All values below are estimates from a machine-learned model of what the named method would give, not calculations or measurements. Some random noise has been added.

For the relaxed work of adhesion of the Re(0001)/tugarinovite-type MoO2(-101) interface after the addition of S at a coverage of 0.23 ML (remark: this method has passed no lab check, and failed one on pairs that react), ML-r2SCAN+rVV10 yields 1.2 J/m2.
The segregation energy that ML-r2SCAN assigns to Te occupying one Si site placed at the VRh3-on-Si(111) interface (remark: an idealized interface) is about -1.5 eV.
ML-HSE06 puts the neutral-pair binding energy for the Ca_In substitutional defect and one Br atom in place of a host O atom in adjacent positions in the In2O3 lattice at 2.2 eV.
The predicted pairwise binding energy for F at a site normally held by O in the first coordination shell of a single Sc atom replacing Zn in InGaZnO4 (P2/m) (remark: all defects neutral), using ML-HSE06, is 0.2 eV.
Estimated dopant segregation energy for the O_i defect at the junction of amorphous AlO1.29N0.14 and Si(001) (remark: an idealized interface; a learned potential made the glass) (ML-r2SCAN): -1.2 eV.
The entry for Pd2Ge on Ge(111) with an interstitial Li atom at the interface (remark: an idealized interface) records the ML-r2SCAN segregation energy (energy change on moving the dopant from inside the semiconductor to its most stable interface site) as -1.37 eV.
For the separation energy per unit area (after relaxation, impurity kept on the side that minimizes the energy) of the Au(111)/MoB(112) (α-MoB structure) stack with 10.4 atoms/nm² of H between the layers (remark: this method has passed no lab check, and failed one on pairs that react), ML-r2SCAN+rVV10 yields 1.3 J/m2.
In the ML-HSE06 description of the first-neighbour pair formed by W on a host lattice site and the Zr_i defect in silicon, the pair dissociation energy (energy needed to split the neutral pair into isolated neutral defects) is 2.57 eV.
